Surrogate-model predictions

ML-predicted HSE06 gives a single Mn interstitial as a nearest neighbour of one K atom in an interstitial position in polar orthorhombic HfO2 (space group Pca21) an equilibrium binding energy at the conduction band's bottom of 0.28 eV.

estimated HSE06 predicts that a complex of a Cl_O substitution and a C atom at an interstitial site in β-Ga2O3 has a neutral-state association energy of -0.08 eV.

ML-HSE06 predicts that one Mo atom in place of a host B atom directly beside the Ti-on-B substitution in BN (space group F-43m) has a binding energy (positive if they attract) (Mo_B(0) + Ti_B(0) → Mo_B–Ti_B(0)) of 1.42 eV.

ML-HSE06 predicts that Hf on Si's site next to O on N's site in orthorhombic Si2N2O has a binding energy when E_F lies at mid-gap of 0.74 eV.

ML-estimated HSE06 gives substitutional La on the Zr site next to the O_i defect in Hf0.5Zr0.5O2 in hafnia's polar orthorhombic form, with Hf and Zr in alternate (001) planes a binding energy (positive if they attract) (La_Zr(-1) + O_i(+2) → La_Zr–O_i(+1)) of 0.95 eV.

ML-HSE06 gives one Lu atom in place of a host Al atom adjacent to an empty Al lattice site in α-Al2O3 a pair binding energy (Lu_Al(0) + v_Al(-1) → Lu_Al–v_Al(-1)) of 0.97 eV.

ML-estimated HSE06 predicts that P on the N sublattice and one Co atom in an interstitial position on neighbouring sites in wurtzite GaN (space group P63mc) has a pair binding energy (P_N(+1) + Co_i(+2) → P_N–Co_i(+3)) of 0.46 eV.

ML-estimated HSE06 gives a complex of O replacing a C atom and a K interstitial in 4H-SiC an energy lowering upon pairing, O_C(0) + K_i(+1) → O_C–K_i(+1) of 1.03 eV.

ML-estimated HSE06 predicts that chlorine at an oxygen site next to substitutional antimony on the lanthanum sublattice in rhombohedral LaAlO3 (space group R-3c) has an energy lowering upon pairing, Cl_O(+1) + Sb_La(0) → Cl_O–Sb_La(+1) of 0.45 eV.

ML-estimated HSE06 predicts that a nearest-neighbor pair of a F_i interstitial and S on the As site in zinc-blende AlAs has a binding energy (positive if they attract) (S_As(+1) + F_i(+1) → S_As–F_i(+2)) of -0.22 eV.

surrogate HSE06 gives a single Mn interstitial directly beside an interstitial H atom in rutile GeO2 a binding energy for all-neutral constituents of 0.67 eV.

surrogate HSE06 gives the Cr interstitial and the Se monovacancy side by side in cubic ZnSe a complex binding energy for total charge -1 of 1.5 eV.